Estimated by a model fitted to DFT

When P63/mmc La(0001) on P6422 TaSi2(10-10) is calculated with ML-estimated r2SCAN+rVV10, the work of separation is 3 J/m².
When Fe(110) in contact with Bi2O3(−101) (bismite structure) is calculated with ML-estimated r2SCAN+rVV10 (remark: this method failed a lab check: a work of adhesion's change between two substrates), the work of separation is 1.72 J/m².
When a film of orthorhombic Fe3C(010) on tetragonal MnIr(101) is calculated with ML-estimated r2SCAN+rVV10, the work of separation is 4.35 J/m².
We ran ML-estimated r2SCAN+rVV10 on I4/mmm Rb2HgO2(101) on Pnma SrCaGe(001) and found that its work of separation is 0.83 J/m².
We ran ML-estimated r2SCAN+rVV10 on a film of SnSe(100) (Pnma) on monoclinic Lu2SiO5(20-1) and found that its work of separation is 0.53 J/m².
We ran ML-estimated r2SCAN+rVV10 on a film of orthorhombic TiB(001) on tetragonal CuAu(001) and found that its work of separation is 4.06 J/m².
We ran ML-estimated r2SCAN+rVV10 on a film of cubic FeNi3(110) on orthorhombic Sr3SiO(010) (remark: this method failed a lab check: work of separation) and found that its work of separation is 1.56 J/m².
When a film of tetragonal SrHCl(001) on trigonal La2O2Se(01-11) is calculated with ML-estimated r2SCAN+rVV10, the work of separation is 0.48 J/m².
We ran ML-estimated r2SCAN+rVV10 on Pm-3m HfRu(110) on Cmcm YSi(010) and found that its work of separation is 2.3 J/m².
We ran ML-estimated r2SCAN+rVV10 on Nb(110) in contact with GaPO4(01−12) (berlinite structure) (remark: this method failed a lab check: a work of adhesion's change between two substrates) and found that its work of separation is 2.27 J/m².
When Pnma HfSi(001) on Fm-3m LaSb(100) is calculated with ML-estimated r2SCAN+rVV10, the work of separation is 1.35 J/m².
We ran ML-estimated r2SCAN+rVV10 on Amm2 BaTiO3(010) on Fm-3m NaCl(100) and found that its work of separation is 0.51 J/m².
We ran ML-estimated r2SCAN+rVV10 on a film of orthorhombic PdGe(011) on orthorhombic Ru4Si3(001) and found that its work of separation is 2.53 J/m².
We ran ML-estimated r2SCAN+rVV10 on a film of monoclinic HfTe3(001) on cubic AlAs(110) (remark: this method failed a lab check: work of separation) and found that its work of separation is 0.42 J/m².
When a film of hexagonal YB2(11-20) on monoclinic Al2O3(100) is calculated with ML-estimated r2SCAN+rVV10 (remark: this method failed a lab check: work of separation), the work of separation is 1.12 J/m².
When Pt(001) on N-ended MoN(11−20) (δ-MoN structure) is calculated with ML-estimated r2SCAN+rVV10 (remark: this method has passed no lab check, and failed one on pairs that react), the work of separation is 2.39 J/m².
We ran ML-estimated r2SCAN+rVV10 on a film of orthorhombic YF3(101) on orthorhombic Cs2S3(110) and found that its work of separation is 0.48 J/m².
We ran ML-estimated r2SCAN+rVV10 on R-3m PdCoO2(01-12) on I-42m Cu2CdSiTe4(110) (remark: this method failed a lab check: work of separation) and found that its work of separation is 0.87 J/m².
We ran ML-estimated r2SCAN+rVV10 on a film of tetragonal CuInS2(110) on tetragonal AgAuF4(110) and found that its work of separation is 0.86 J/m².
We ran ML-estimated r2SCAN+rVV10 on P-6m2 MoC(11-20) on Fm-3m PtIn2(110) and found that its work of separation is 2.42 J/m².
We ran ML-estimated r2SCAN+rVV10 on La(111) on AlF3(10−10) (rhombohedral trifluoride structure) (remark: this method failed a lab check: a work of adhesion's change between two substrates) and found that its work of separation is 1.45 J/m².
We ran ML-estimated r2SCAN+rVV10 on a film of cubic Pb(110) on tetragonal MnF2(110) (remark: this method failed a lab check: work of separation) and found that its work of separation is 0.5 J/m².
We ran ML-estimated r2SCAN+rVV10 on a film of hexagonal LaZn5(0001) on hexagonal Ru(0001) and found that its work of separation is 4.09 J/m².
When a film of tetragonal W5Si3(100) on cubic TmIn3(110) is calculated with ML-estimated r2SCAN+rVV10, the work of separation is 2.48 J/m².
We ran ML-estimated r2SCAN+rVV10 on a film of cubic Nb3Pt(111) on monoclinic NdPO4(001) (remark: this method failed a lab check: work of separation) and found that its work of separation is 1.87 J/m².
When a film of tetragonal RuO2(101) on hexagonal Sr(0001) is calculated with ML-estimated r2SCAN+rVV10, the work of separation is 2.88 J/m².
When a film of orthorhombic HfSi2(010) on cubic FeNi3(111) is calculated with ML-estimated r2SCAN+rVV10, the work of separation is 4.65 J/m².
When Pt(111) in contact with VN(110) (rock salt structure) is calculated with ML-estimated r2SCAN+rVV10 (remark: this method has passed no lab check, and failed one on pairs that react), the work of separation is 3.41 J/m².
When a film of orthorhombic Ta3N5(110) on trigonal Cs2PtC2(10-10) is calculated with ML-estimated r2SCAN+rVV10, the work of separation is 0.83 J/m².
We ran ML-estimated r2SCAN+rVV10 on a film of cubic Cu(100) on tetragonal ZrO2(100) (remark: this method failed a lab check: work of separation) and found that its work of separation is 1.13 J/m².
We ran ML-estimated r2SCAN+rVV10 on a film of cubic PtP2(100) on cubic BaSnO3(100) and found that its work of separation is 2.28 J/m².
When a film of rhombohedral PdCoO2(01-15) on cubic Mg2Sn(111) is calculated with ML-estimated r2SCAN+rVV10 (remark: this method failed a lab check: work of separation), the work of separation is 2.6 J/m².